# Machine-learning estimates for materials that may not exist (not calculations)

Compound	Symmetry	Case	Method	Remark	Result
amorphous S₅₆Se₃₂Ge₁₂	-	-	ML-r2SCAN+rVV10	a learned potential made the glass	formation energy 0.0 eV/atom
monoclinic SnSb₂O₆	C2/c, monoclinic	Sb–Sn exchange defect, charge: 0	ML-DFT-r2SCAN	-	energy to exchange two nearby atoms 1.0 eV
rhombohedral CdZr₄Se₈	R3̄m, rhombohedral	-	ML-r2SCAN+rVV10	-	shear modulus 25 GPa
orthorhombic molybdenum trioxide (100) on a hexagonal BaAgP (101̄2) substrate	-	-	ML-r2SCAN+rVV10	this method failed a lab check	work of separation 1.3 J/m²
Y4Zr3O12	P-1	(112) surface, from the bulk band edges	ML-DFT-r2SCAN	-	ionization potential 6.6 eV
face-centered cubic Ag	-	isolated Sc impurity	ML-DFT-r2SCAN	-	heat of solution from its element -0.5 eV
trigonal LiNbTe₂	P3, trigonal	-	ML-r2SCAN+rVV10	-	bulk modulus 56 GPa
β-Ga₀.₇₅Al₁.₂₅O₃/β-Ga₁.₅In₀.₅O₃ interface, pseudomorphic on β-AlIn₀.₅Ga₀.₅O₃(2̄01)	-	-	an ML model of a dielectric-dependent hybrid + SOC	this method failed a lab check	electron barrier from the first layer into the second -1.1 eV
tetragonal zinc thiogallate (100) on a cubic cadmium telluride (110) substrate	-	-	ML-r2SCAN+rVV10	this method failed a lab check	work of separation 0.4 J/m²
tetragonal TaCu₅Ru₂	P4₂/m, tetragonal	-	ML-DFT-r2SCAN	-	bulk modulus 201 GPa
Ti₄P₃ on diamond (110)	-	-	ML-DFT-r2SCAN	-	interface energy 3.7 J/m²
tetragonal TlLaCs₄I₈	I4̄, tetragonal	-	ML-r2SCAN+rVV10	-	formation energy -1.6 eV per atom
La4Ga10SiBi4	P42/mnm	-	ML-r2SCAN+rVV10	-	plasma frequency 3.8 eV
a-Be₀.₇Y₀.₃O₁.₁₅ in contact with 4H-SiC	-	-	ML-r2SCAN with hybrid band edges	a learned potential made the glass; this method failed a lab check	electron barrier 1.2 eV
trigonal Sr₃Ca₃Mn₄Cu₄As₈	P3̄m1, trigonal	-	ML-r2SCAN+rVV10	-	formation energy -0.9 eV per atom
orthorhombic La₅As₄S	Immm, orthorhombic	-	ML-r2SCAN+D4	-	bulk modulus 73 GPa
Sn	I41/amd	dilute In solute	ML-DFT-r2SCAN	-	heat of solution from its element 0.2 eV
La5Y5Zr2Co2Ag2	P-6m2	(10-13) surface	ML-DFT-r2SCAN	-	work function 3.0 eV
Mg₀.₄₃₇₅Zn₀.₅₆₂₅Se/cadmium telluride interface, pseudomorphic on CdSe₀.₆₂₅Te₀.₃₇₅(001)	-	-	ML-HSE06 + SOC	this method failed a lab check	hole barrier from the first layer into the second -0.9 eV
amorphous Te₄₆Ge₂₀Sb₁₇La₁₇	-	-	ML-r2SCAN+rVV10	a learned potential made the glass	Young's modulus 30 GPa
Au3In on Ga2AsSb(001)	-	-	ML-DFT-r2SCAN	-	interface energy 0.3 J/m²
tetragonal Na₆Hg₃Ge₃Se₈S₄	I4̄2m, tetragonal	-	ML-r2SCAN+rVV10	-	shear modulus 11 GPa
monoclinic Sb₃₂H₃₂Si₂O₄Zn	C2, monoclinic	-	ML-r2SCAN+rVV10	-	hole mass 1.8 m_e
tetragonal molybdenum dioxide (101) on a monoclinic yttrium niobate (221̄) substrate	-	-	ML-r2SCAN+rVV10	this method failed a lab check	work of separation 2.2 J/m²